These calculated values have been blurred a little, so none is exact

Compound  Space group  Case  Theory  Result
GaP  F-43m  K migration by the interstitial mechanism, zinc-blende, charge +1  approximate DFT-r2SCAN  migration barrier for 3D diffusion 1.04 eV
GaN  P63mc  Zn migration by the interstitial mechanism, wurtzite, charge +2  approximate DFT-HSE06  migration energy in the (0 0 1) plane 1.5 eV